Surrogate-model predictions

compound, space group, case, theory, migration barrier [eV]
hexagonal SiC, "P63mc, hexagonal", "migration of the Ta interstitial, 4H, charge state +1", estimated HSE, 2.28
HfO2, Pca21, "N migration by the vacancy mechanism, polar orthorhombic, on O's site, paired with a vacancy of O, charge +3", ML-predicted r²SCAN, 1.13
ZrO2, P21/c, "Be migration by the vacancy mechanism, monoclinic, on Zr's site, paired with a vacancy of Zr, charge -6", ML-predicted r²SCAN, 1.83
cubic Si, "Fd-3m, cubic", "migration of the Zr interstitial, diamond-cubic, charge state +4", ML-estimated HSE, 1.8
MgO, Fm-3m, "Co migration by the interstitial mechanism, rock-salt, charge +2", ML-predicted r²SCAN, 0.52
cubic Cu2O, "Pn-3m, cubic", "migration of the C interstitial, cuprite, charge state -2", estimated HSE, 1.42
cubic InP, "F-43m, cubic", "migration of the Ru interstitial, zinc-blende, charge state 0", estimated r²SCAN, 0.97
cubic SiGe, "F-43m, cubic", "migration of the Co interstitial, ordered zinc-blende, charge state +1", ML-estimated HSE, 0.66
AlN, P63mc, "I migration by the vacancy mechanism, wurtzite, on N's site, paired with a vacancy of N, charge +3", ML-r²SCAN, 4.58
cubic Ge, "Fd-3m, cubic", "migration of the Ru interstitial, diamond-cubic, charge state 0", estimated r²SCAN, 0.67
cubic CdTe, "F-43m, cubic", "diffusion of the Ca_Cd-V_Cd complex, zinc-blende, charge state -2", ML-estimated r²SCAN, 1.52
rhombohedral LaAlO3, "R-3c, rhombohedral", "migration of the Au interstitial, rhombohedral, charge state +3", estimated HSE, 2.56